{"compound": "YCu7O12", "space_group": "Im-3", "method": "ML-r²SCANh", "remark": "without LO-TO splitting", "highest zone-center phonon frequency [cm-1]": 633}
{"compound": "rhombohedral Ag₂Ca(CO₃)₂", "space_group": "No. 148", "method": "ML-r2SCAN meta-GGA", "remark": "without LO-TO splitting", "highest zone-center phonon frequency [cm-1]": 1404}
{"compound": "IrSeO3", "space_group": "Pnma", "method": "ML-HSE06+D3", "remark": "without LO-TO splitting", "highest zone-center phonon frequency [cm-1]": 780}
{"compound": "Sr3LaMn2W2O12", "space_group": "P21", "method": "ML-r²SCAN+U", "remark": "without LO-TO splitting", "highest zone-center phonon frequency [cm-1]": 805}